Estimated by a model fitted to DFT

Calculations on Pmc21 ScAlN2(010) [wurtzite (10-10)] on I4/mmm Ca4As2O(001) with ML-predicted r²SCAN+rVV10 yield a work of interfacial separation of 1.2 J/m2.

With ML-predicted r²SCAN+rVV10, we obtain for a monoclinic Pt₆Si₅(001)/tetragonal AgInSe₂(103) stack (remark: this method failed a lab check: work of separation) a work of interfacial separation of 1.4 J/m2.

With ML-predicted r²SCAN+rVV10, we obtain for I-43d Cu15Si4(110) on Im-3m K(110) a work of interfacial separation of 1.2 J/m2.

Calculations on a hexagonal ScB₂(101̄1)/fluorite-type PtIn₂(111) stack with ML-predicted r²SCAN+rVV10 yield a work of interfacial separation of 1.8 J/m2.

With ML-predicted r²SCAN+rVV10, we obtain for a rock-salt ThP(100)/hexagonal LaZn₅(101̄0) stack a work of interfacial separation of 1.9 J/m2.

With ML-predicted r²SCAN+rVV10, we obtain for a tetragonal ZrSiSe(001)/cubic CsBr(110) stack (remark: this method failed a lab check: work of separation) a work of interfacial separation of 0.3 J/m2.

With ML-predicted r²SCAN+rVV10, we obtain for a rhombohedral Bi(011̄2)/cubic ScPtSb(110) stack (remark: this method failed a lab check: work of separation) a work of interfacial separation of 1.2 J/m2.

Calculations on an orthorhombic YGe₃(010)/B1 KI(100) stack with ML-predicted r²SCAN+rVV10 (remark: this method failed a lab check: work of separation) yield a work of interfacial separation of 0.4 J/m2.

Calculations on a hexagonal YGa₂(101̄1)/orthorhombic Ag₃Sn(100) stack with ML-predicted r²SCAN+rVV10 yield a work of interfacial separation of 1.8 J/m2.

With ML-predicted r²SCAN+rVV10, we obtain for an orthorhombic BaAg₂(011)/hexagonal WN(0001) stack a work of interfacial separation of 2.7 J/m2.

Calculations on Pnma LaRhO3(001) on P-43m Cu3NbS4(110) with ML-predicted r²SCAN+rVV10 yield a work of interfacial separation of 1.6 J/m2.

With ML-predicted r²SCAN+rVV10, we obtain for Pnnm FeAs2(001) on P63/mmc MoTe2(0001) a work of interfacial separation of 0.8 J/m2.

Calculations on a cubic PtSn₂(111)/hexagonal CuS(0001) stack with ML-predicted r²SCAN+rVV10 yield a work of interfacial separation of 1.1 J/m2.

Calculations on an orthorhombic Cu₃Ge(001)/orthorhombic Ni₃B(010) stack with ML-predicted r²SCAN+rVV10 yield a work of interfacial separation of 4.4 J/m2.

Calculations on a cubic LaB₆(111)/hexagonal MoSe₂(0001) stack with ML-predicted r²SCAN+rVV10 (remark: this method failed a lab check: work of separation) yield a work of interfacial separation of 0.4 J/m2.

With ML-predicted r²SCAN+rVV10, we obtain for a cubic SrTiO₃(110)/tetragonal AlGaAs₂(100) [zincblende (110)] stack a work of interfacial separation of 1.7 J/m2.